formula  space group  theory  distance to the next conduction band [eV]
tetragonal K2MgBr2Cl2  I4/mmm  ML-r2SCAN+rVV10  1.10